ML estimates for real and hypothetical materials (not first-principles results):

formula & space group & system & method & remark & result \\
\hline
I-4 ZnAl2Te4(100) on P4/nmm AgLaOS(001) & - & - & ML-r²SCAN+rVV10 with HSE06 band edges & - & valence offset (film less substrate) -1.15 eV \\
MoAl5 on diamond(110) & - & - & ML-DFT (r2SCAN) & - & interface energy 3.50 J/m² \\
LaZn/Si(111) interface & - & - & ML-r²SCAN with HSE06 band edges & this method failed a lab check & electron barrier 0.31 eV \\
single-layer HfS$_{2}$/Al(111) & - & - & ML-r²SCAN+rVV10 & - & unrelaxed work of separation 0.51 J/m² \\
hexagonal Nb$_{2}$Mn$_{2}$C$_{3}$ & P6$_{3}$/mmc & (0001) facet & ML-DFT-PBEsol & - & work function 4.32 eV \\
MnVPd2Se6 & Cm & Mn and Se on each other's sites, charge: 0 & ML-r²SCAN+rVV10 & - & energy to exchange two nearby atoms 2.00 eV \\
melt-quenched amorphous silicon yttrium aluminum oxynitride (Si$_{0.71}$Y$_{0.22}$Al$_{0.07}$O$_{1.006}$N$_{0.566}$) & - & - & ML-DFT (r2SCAN) & a learned potential made the glass & formation energy -2.38 eV/atom \\
Hf$_{3}$Te$_{2}$(001) [I4/mmm] grown on InGaO$_{3}$(0001) [P6$_{3}$/mmc] & - & - & ML-r²SCAN+rVV10 & this method failed a lab check & work of separation 0.34 J/m² \\
monolayer MoSSe (S side down) on Tl(10-10) & - & - & ML-r²SCAN+rVV10 & - & unrelaxed work of separation 0.47 J/m² \\
cubic Ba$_{4}$SnP$_{4}$ & P$\bar{4}$3n & - & ML-r²SCAN+rVV10 & - & mean lattice thermal conductivity with one isotope of each element at 300 K by the Boltzmann equation in r2SCAN 1.83 W/(m K) \\
Cd(0001)/ZrO$_{2}$(001) (baddeleyite type) interface & - & - & ML-r²SCAN+rVV10 with HSE06 band edges & - & electron barrier 0.91 eV \\
BaF$_{2}$(111) [Fm$\bar{3}$m] grown on ZnSnP$_{2}$(100) [I$\bar{4}$2d], coincidence cell 2 & - & - & ML-r²SCAN+rVV10 & this method failed a lab check & work of separation 0.35 J/m² \\